Properties predicted by machine learning for possibly hypothetical materials (not simulated directly):

## amorphous Zr48Ti33Y19 oxide
ML-r²SCAN+rVV10 results
remark: a learned potential made the glass
density: 4.99 g/cm³

## a-SiBaON (27.9 at.% Si, 13.8 at.% Ba, 35.6 at.% O and 22.7 at.% N)
ML-r²SCAN+rVV10 results
remark: a learned potential made the glass
density: 3.89 g/cm³

## a-Se-Si-In-Ge (21 at.% Si, 15 at.% In and 6 at.% Ge, balance Se)
ML-r²SCAN+rVV10 results
remark: a learned potential made the glass
density: 4.22 g/cm³

## amorphous aluminum magnesium oxide (Mg/(Al+Mg) = 0.38)
ML-r²SCAN+rVV10 results
remark: a learned potential made the glass
density: 3.03 g/cm³

## a-S-Se-As (34 at.% Se and 25 at.% As, balance S)
ML-r²SCAN+rVV10 results
remark: a learned potential made the glass
density: 3.46 g/cm³

## amorphous silicon boron germanium yttrium oxide (B/(Si+B+Ge+Y) = 0.18, Ge/(Si+B+Ge+Y) = 0.08, Y/(Si+B+Ge+Y) = 0.06)
ML-r²SCAN+rVV10 results
remark: a learned potential made the glass
density: 2.46 g/cm³

## amorphous zirconium hafnium aluminum niobium oxide (Hf/(Zr+Hf+Al+Nb) = 0.36, Al/(Zr+Hf+Al+Nb) = 0.12, Nb/(Zr+Hf+Al+Nb) = 0.1)
ML-r²SCAN+rVV10 results
remark: a learned potential made the glass
density: 6.67 g/cm³

## amorphous Si57B43 oxynitride with 62% N
ML-r²SCAN+rVV10 results
remark: a learned potential made the glass
density: 2.47 g/cm³

## a-Te-Se-Sb (19 at.% Se and 6 at.% Sb, balance Te)
ML-r²SCAN+rVV10 results
remark: a learned potential made the glass
density: 5.59 g/cm³

## amorphous gallium tin oxide (Ga<sub>0.93</sub>Sn<sub>0.07</sub>O<sub>1.535</sub>)
ML-r²SCAN+rVV10 results
remark: a learned potential made the glass
density: 5.40 g/cm³

## amorphous hafnium strontium oxide (Hf<sub>0.91</sub>Sr<sub>0.09</sub>O<sub>1.91</sub>)
ML-r²SCAN+rVV10 results
remark: a learned potential made the glass
density: 9.00 g/cm³

## a-InAlBZrON (31.5 at.% In, 5.4 at.% Al, 2.5 at.% B, 2.1 at.% Zr, 49.2 at.% O and 9.4 at.% N)
ML-r²SCAN+rVV10 results
remark: a learned potential made the glass
density: 6.22 g/cm³

## amorphous Ta39Ba32Ga29 oxide
ML-r²SCAN+rVV10 results
remark: a learned potential made the glass
density: 6.32 g/cm³

## amorphous Al71Fe29 oxynitride with 27% N
ML-r²SCAN+rVV10 results
remark: a learned potential made the glass
density: 3.67 g/cm³

## amorphous Lu50Zr40Hf10 oxide
ML-r²SCAN+rVV10 results
remark: a learned potential made the glass
density: 7.75 g/cm³

## a-AlCaSiON (30.9 at.% Al, 8.6 at.% Ca, 3.4 at.% Si, 47.3 at.% O and 9.7 at.% N)
ML-r²SCAN+rVV10 results
remark: a learned potential made the glass
density: 2.99 g/cm³

## a-Se-S-Si (32 at.% S and 25 at.% Si, balance Se)
ML-r²SCAN+rVV10 results
remark: a learned potential made the glass
density: 2.82 g/cm³

## amorphous silicon strontium niobium oxide (Sr/(Si+Sr+Nb) = 0.26, Nb/(Si+Sr+Nb) = 0.13)
ML-r²SCAN+rVV10 results
remark: a learned potential made the glass
density: 3.28 g/cm³

## amorphous C81Si13Mo6 oxide
ML-r²SCAN+rVV10 results
remark: a learned potential made the glass
density: 2.92 g/cm³

## amorphous hafnium silicon magnesium oxide (Hf<sub>0.78</sub>Si<sub>0.13</sub>Mg<sub>0.09</sub>O<sub>1.91</sub>)
ML-r²SCAN+rVV10 results
remark: a learned potential made the glass
density: 8.19 g/cm³

## amorphous La41Ti34Zr25 oxide
ML-r²SCAN+rVV10 results
remark: a learned potential made the glass
density: 5.38 g/cm³

## amorphous lanthanum silicon yttrium oxide (Si/(La+Si+Y) = 0.32, Y/(La+Si+Y) = 0.16)
ML-r²SCAN+rVV10 results
remark: a learned potential made the glass
density: 5.16 g/cm³

## amorphous In61Mg24Sn15 oxide
ML-r²SCAN+rVV10 results
remark: a learned potential made the glass
density: 6.18 g/cm³

## a-AlSiON (22 at.% Al, 19.5 at.% Si, 31 at.% O and 27.5 at.% N)
ML-r²SCAN+rVV10 results
remark: a learned potential made the glass
density: 2.98 g/cm³